crystal	space group	case	functional	valence band maximum below the vacuum level [eV]
Mg2ZnGeTe4	I-42m	(211) surface	ML-r2SCAN	5.05